This document contains no calculations or measurements, only machine-learned estimates of what each named method would give. Some random noise has been added.

We report the ML-predicted HSE06 interstitial detachment energy (cost of moving the added interstitial far from the cluster, all species neutral) for interstitial Nb added to the Al4V cluster in germanium as about 2.4 eV.
The ML-predicted r2SCAN+rVV10 data give the relaxed work of separation (impurity left on the energetically preferred surface) for Ir(111) deposited over Al impurities at 1.9e14 cm⁻² on Pd2Si(11-21) (Fe2P structure) (remark: this method has passed no lab check, and failed one on pairs that react) as 3.93 J/m².
According to ML-predicted HSE06, the defect-pair binding energy (all species neutral, positive for attraction) for the Mg-on-Sn substitution paired with Cr occupying one Sn site at nearest-neighbour distance in rutile SnO2 equals 1.6 eV.
If you need the work of separation (relaxed, with the impurity staying on whichever surface gives the lower energy) for Bi(0001) on BiOCl(001) (matlockite structure) with H at an areal density of 9.1 nm^-2 trapped beneath the film (remark: this method failed a lab check: a work of adhesion's change between two substrates), ML-predicted r2SCAN+rVV10 gives 0.3 J/m2.
The bulk-to-interface segregation energy for Be at a site normally held by Si at the junction of TiOs and Si(111) (remark: an idealized interface), according to ML-predicted r2SCAN, is -1.78 eV.
ML-predicted HSE06 | Pd at an interstitial site next to interstitial Ti in rutile TiO2 | pair dissociation energy (energy needed to split the neutral pair into isolated neutral defects) | 0.3 eV
The ML-predicted r2SCAN data give the relaxed work of adhesion for the Au(001)/In2O3(110) (bixbyite structure) interface after the addition of 11.0 S atoms per square nanometre (remark: not checked against measurements) as 0.45 J/m2.
With the ML-predicted r2SCAN functional, the work of adhesion (energy per area to part the interface into relaxed surfaces, leaving the impurity where the energy is lower) for an overlayer of Mg(0001) on rock salt-type LiF(110) with 3.8e14 N atoms per square centimetre at the buried interface (remark: not checked against measurements) works out to 0.9 J/m².
System: Be occupying one Si site at the Si(111) face beneath a layer of LaSe (remark: an idealized interface); functional: ML-predicted r2SCAN; bulk-to-interface segregation energy: -1.26 eV.
Estimated bulk-to-interface segregation energy for an interstitial Cr atom at the interface of SiGe(110) with an overlayer of Zr2Si (remark: an idealized interface) (ML-predicted r2SCAN): -2.0 eV.
Next is a substitutional In atom at the Si(001) face beneath a layer of amorphous Tb2O3 (remark: an idealized interface; a learned potential made the glass), where ML-predicted r2SCAN puts the best-site segregation energy at 0.0 eV.
